crystal  symmetry  method  result
LuTaO4  No. 15  ML-r2SCAN  average linear thermal expansion coefficient at room temperature 8 10⁻⁶/K
ordered InSe0.875S0.125  No. 216  ML-r2SCAN  average linear thermal expansion coefficient at room temperature 8 10⁻⁶/K
Sr2MgGe3Te3O18  No. 12  ML-r²SCAN, quasi-harmonic to first order  r2SCAN-calculated average linear thermal expansivity at room temperature 6 10⁻⁶/K
Nb2MoCu  No. 225  ML-r²SCAN, quasi-harmonic to first order  r2SCAN-calculated average linear thermal expansivity at room temperature 8 10⁻⁶/K
BaCaMgAu2  No. 119  ML-r²SCAN, quasi-harmonic to first order  r2SCAN-calculated average linear thermal expansivity at room temperature 17 10⁻⁶/K
Pd2Si  No. 139  ML-r²SCAN, quasi-harmonic to first order  r2SCAN-calculated average linear thermal expansivity at room temperature 12 10⁻⁶/K
SrPrAl3O7  No. 35  ML-r²SCAN, quasi-harmonic to first order  r2SCAN-calculated average linear thermal expansivity at room temperature 7 10⁻⁶/K
ordered NaSe0.5S0.5  No. 187  ML-r2SCAN  average linear thermal expansion coefficient at room temperature 30 10⁻⁶/K
SiB6CP6  R3m  ML-r²SCAN+rVV10, quasi-harmonic to first order  r2SCAN-calculated average linear thermal expansivity at room temperature 3 10⁻⁶/K
Ta2OsC3  No. 189  ML-r²SCAN, quasi-harmonic to first order  r2SCAN-calculated average linear thermal expansivity at room temperature 5 10⁻⁶/K
Be3Zn2Si4Se8O5  No. 2  ML-r²SCAN, quasi-harmonic to first order  r2SCAN-calculated average linear thermal expansivity at room temperature 8 10⁻⁶/K
Hf2BeGeTe  P-6m2  ML-r²SCAN+rVV10, quasi-harmonic to first order  r2SCAN-calculated average linear thermal expansivity at room temperature 8 10⁻⁶/K
Ag2CdGeSe4  No. 82  ML-r²SCAN+rVV10, quasi-harmonic to first order  r2SCAN-calculated average linear thermal expansivity at room temperature 5 10⁻⁶/K
Ba4Tc6O19  No. 197  ML-r²SCAN, quasi-harmonic to first order  r2SCAN-calculated average linear thermal expansivity at room temperature 6 10⁻⁶/K
Ti2Ge3  No. 69  ML-r2SCAN  average linear thermal expansion coefficient at room temperature 12 10⁻⁶/K
Ag2TeO3  P21/c  ML-r²SCAN, quasi-harmonic to first order  r2SCAN-calculated average linear thermal expansivity at room temperature 16 10⁻⁶/K
Ba6Al7Bi2O18  No. 220  ML-r2SCAN  average linear thermal expansion coefficient at room temperature 8 10⁻⁶/K
Zn6Al  No. 166  ML-r²SCAN, quasi-harmonic to first order  r2SCAN-calculated average linear thermal expansivity at room temperature 24 10⁻⁶/K
Zr7Sb  No. 229  ML-r2SCAN  average linear thermal expansion coefficient at room temperature 9 10⁻⁶/K
ordered InP0.125As0.875  No. 115  ML-r²SCAN+rVV10  average linear thermal expansion coefficient at room temperature 5 10⁻⁶/K
Ba2GaTi3O7  No. 47  ML-r²SCAN, quasi-harmonic to first order  r2SCAN-calculated average linear thermal expansivity at room temperature 11 10⁻⁶/K
RuB  No. 198  ML-r²SCAN, quasi-harmonic to first order  r2SCAN-calculated average linear thermal expansivity at room temperature 5 10⁻⁶/K
Th2C2As  C2/c  ML-r²SCAN, quasi-harmonic to first order  r2SCAN-calculated average linear thermal expansivity at room temperature 7 10⁻⁶/K
Ti5SiPd2  No. 139  ML-r2SCAN  average linear thermal expansion coefficient at room temperature 9 10⁻⁶/K